interface of In0.25Ga0.75As with InP, coherently strained to (001)-oriented GaAs by ML-HSE06 with spin–orbit coupling (remark: this method failed a lab check) → electron barrier from the first layer into the second 0.1 eV
UO3 [R-3] by ML-r2SCAN+U → bulk modulus 72 GPa
K4Rb7NaTl4Br16 [Pmma] by ML-r2SCAN+rVV10 → hole mass 2.4 m_e
BaYRbSe3 [Cmcm], (1 3 0) face, from the bulk band edges by ML-HSE06 → ionization potential 4.7 eV